Estimated by a model fitted to DFT

Task: estimate the ML-predicted HSE result for a N interstitial adjacent to a substitutional F impurity at the Te site in zinc blende cadmium(II) telluride (F4̄3m) (remark: shallow levels aren't counted).
Answer: (+2/+1) double donor level below the conduction band 1.43 eV

Task: estimate the ML-estimated HSE result for a H interstitial adjacent to a Be interstitial in zincite (zinc monoxide) (remark: shallow levels aren't counted).
Answer: (+3/+1) transition level below the conduction band 0.28 eV

Task: estimate the ML-estimated HSE result for a Li interstitial adjacent to a H interstitial in monoclinic hafnium(IV) oxide (P2₁/c) (remark: shallow levels aren't counted).
Answer: (+2/0) transition level below the conduction band 1.98 eV

Q: What does ML-estimated HSE give for C on N's site next to Ti on Ga's site in wurtzite GaN (P63mc) (remark: shallow levels aren't counted)?
A: The (+1/0) donor level below the conduction band is 3.09 eV.

Task: estimate the ML-predicted HSE result for a substitutional S impurity at the O site adjacent to a substitutional As impurity at the O site in rock salt magnesium monoxide (remark: shallow levels aren't counted).
Answer: (+1/0) donor level below the conduction band 3.91 eV

Task: estimate the ML-estimated HSE result for Be on In's site next to Hf on In's site in bixbyite In2O3 (Ia-3) (remark: shallow levels aren't counted).
Answer: (+1/0) donor level below the conduction band 1.78 eV

Q: What does surrogate HSE give for a substitutional Sn impurity at the Ca site adjacent to a substitutional Ni impurity at the Ca site in calcium difluoride (Fm3̄m) (remark: shallow levels aren't counted)?
A: The (-1/-2) double acceptor level below the conduction band is 1.96 eV.

Task: estimate the ML-HSE result for a substitutional Zr impurity at the Si site adjacent to a substitutional Hf impurity at the Si site in β-trisilicon tetranitride (remark: shallow levels aren't counted).
Answer: (0/-1) acceptor level below the conduction band 1.71 eV

Q: What does estimated HSE give for a Li interstitial adjacent to a F interstitial in alpha-quartz silicon(IV) oxide (P3₂21) (remark: shallow levels aren't counted)?
A: The (0/-2) transition level below the conduction band is 0.17 eV.

Q: What does surrogate HSE give for a Fe interstitial adjacent to a Sn substitutional in diamond cubic elemental silicon (remark: shallow levels aren't counted)?
A: The (+1/0) donor level below the conduction band is 0.35 eV.

Q: What does estimated HSE give for a substitutional Bi impurity at the Si site adjacent to a substitutional Be impurity at the Si site in 4H-carborundum (remark: shallow levels aren't counted)?
A: The (0/-1) acceptor level below the conduction band is 2.47 eV.

Task: estimate the ML-predicted HSE result for N on the B site adjacent to a substitutional As impurity at the B site in h-boron nitride (P6₃/mmc) (remark: shallow levels aren't counted).
Answer: (-1/-2) double acceptor level below the conduction band 0.2 eV